# Learned estimates of DFT results for real and hypothetical materials (not first-principles results)

When amorphous B₂₇.₇Mg₂₁.₇O₂₅.₃N₂₅.₃ is calculated with ML-r2SCAN+rVV10 (remark: a learned potential made the glass), the energy of formation ΔEf is -1.85 eV atom⁻¹.
When a neutral vacancy on the oxygen sublattice in Cu₃P₂O₈ (P-1) (O-rich) is calculated with ML-r2SCAN meta-GGA, the formation energy is 3.49 eV.
When monolayer SnS on CuZn(110) is calculated with ML-r2SCAN+rVV10 with HSE06 band edges (remark: this method failed a lab check), the electron barrier height is 0.97 eV.
We ran ML-r2SCAN meta-GGA on Ba₂Al₂In₂Cu₃Sn (P-31m) and found that its ħω_p is 4.33 eV.
We ran ML-RPBE on the (112) surface of La7Si2Ag4O21 (P4/ncc) and found that its DFT-RPBE adsorption energy E_ads of H is -2.39 eV.
We ran an ML model of the study of a defect (r2SCAN, against HSE06's band edges) on a substitutional germanium impurity at the indium site in Ag₂In₂SeS₃ (C2) (remark: further charges may be stable) and found that its defect formation energy for a midgap Fermi level, minimized over the allowed atomic chemical potentials is 0.24 eV.
We ran ML-HSE06 hybrid DFT on In₄SiO₈ (C2/m) and found that its clamped-ion dielectric permittivity ε(∞) is 3.75.
When BaSr₃Mg₄Ga₈Co₄ (R-3m) is calculated with ML-r2SCAN meta-GGA, the compression modulus is 53 GPa.
When amorphous Si₃₁.₆La₃.₈Y₂.₃O₄₃.₁N₁₉.₄ is calculated with ML-HSE06 hybrid DFT (remark: a learned potential made the glass), the predicted Eg (with band tails) is 4.54 eV.
We ran ML-DD-RSH-CAM on Ca on Te's site in MgCaTe2 (P3m1) (remark: further charges may be stable) and found that its (+1/0) thermodynamic transition level above the valence band edge is 2.58 eV.
We ran ML-r2SCAN with HSE06's shift on amorphous H84Al16 oxynitride with 69% N (remark: a learned potential made the glass; this method failed a lab check) and found that its predicted Tauc optical gap is 5.01 eV.
We ran ML-r2SCAN meta-GGA on the (22-1) surface of SrAlF4 (C2/c) and found that its ionization energy is 4.08 eV.